Estimated by a model fitted to DFT

With ML-HSE06, we obtain for Ca on the C sublattice with the Al_Si substitutional defect as its nearest neighbour in 4H-SiC (P63mc) (remark: shallow levels aren't counted) a thermodynamic charge transition level (-1/-2) from the valence band of 2.43 eV.

Calculations on a nearest-neighbor pair of an I_O substitution and Cd substituting for Zr in HfZrO4 (Pc) (an ordered alloy) with surrogate HSE06 (remark: shallow levels aren't counted) yield a +5/+3 thermodynamic level (from VBM) of 0.7 eV.

With ML-predicted HSE06, we obtain for the Cl_O-Sn_Zr complex in monoclinic ZrO2 (P21/c) (remark: shallow levels aren't counted) an energy of the +1/-1 transition above the valence band top of 4.03 eV.

Calculations on an extra, interstitial N atom beside substitutional Si on the W sublattice in 2H-WSe2 with ML-predicted HSE06 (remark: shallow levels aren't counted) yield a ε(+1/0) − E_V of 0.01 eV.

Calculations on a complex of Si substituting for In and interstitial Cr in bixbyite In2O3 (Ia-3) with ML-estimated HSE06 (remark: shallow levels aren't counted) yield a ε(+4/+3) referenced to the valence band edge of 0.99 eV.

With ML-predicted HSE06, we obtain for a complex of Ti at a La site and interstitial Fe in rhombohedral LaAlO3 (remark: shallow levels aren't counted) a transition level above valence band (0/-1) of 4.54 eV.

Calculations on P on Si's site next to interstitial H in silicon with ML-HSE06 (remark: shallow levels aren't counted) yield a transition level above valence band (+2/0) of 0.08 eV.

With ML-HSE06, we obtain for Ag in place of one Si atom paired with Sr replacing a Si atom in β-Si3N4 (remark: shallow levels aren't counted) a transition level for +1/0 relative to the VBM of 0.55 eV.

With ML-predicted HSE06, we obtain for Y at a Hf site beside substitutional Fe on the Hf sublattice in HfO2 (Pca21) (remark: shallow levels aren't counted) a +1/0 charge-state transition energy above the VBM of 0.65 eV.

Calculations on the O_S-N_i complex in bulk 2H-MoS2 with ML-predicted HSE06 (remark: shallow levels aren't counted) yield a E(+1/0) − E_VBM of 0.68 eV.

With ML-HSE06, we obtain for a complex of substitutional Be on the Ga sublattice and Li on the Ga site in zinc-blende GaAs (remark: shallow levels aren't counted) a (0/-1) level measured from the valence band maximum of 0.1 eV.

Calculations on Be on Ga's site next to interstitial Cl in zinc-blende GaP with ML-HSE06 (remark: shallow levels aren't counted) yield a position of the 0/-1 level above the VBM of 1.59 eV.

With estimated HSE06, we obtain for a complex of the Sn_Ti substitutional defect and Si on the O sublattice at nearest-neighbour separation in rutile TiO2 (P42/mnm) (remark: shallow levels aren't counted) a +4/0 level, VBM-referenced of 2.53 eV.

Calculations on the nearest-neighbour configuration of the V_O defect and one I atom in place of a host O atom in hafnon, HfSiO4 with ML-predicted HSE06 (remark: shallow levels aren't counted) yield a +1/-1 charge-state transition energy above the VBM of 5.47 eV.

Calculations on I at a site normally held by O immediately neighbouring Fe substituting for Al in θ-Al2O3 with ML-estimated HSE06 (remark: shallow levels aren't counted) yield a position of the +2/+1 level above the VBM of 0.72 eV.

Calculations on a complex of a Cu_Si substitution and an oxygen atom occupying a silicon site in zinc-blende SiGe (an ordered alloy) with ML-HSE06 (remark: shallow levels aren't counted) yield a thermodynamic +1/0 level above the valence band of 0.11 eV.